Surrogate-model predictions

ML-estimated HSE06 predicts that one Zn atom in an interstitial position directly beside a single Al atom replacing Zn in wurtzite ZnO in P63mc has an association energy for Al_Zn(+1) + Zn_i(+2) → Al_Zn–Zn_i(+3) of -1.08 eV.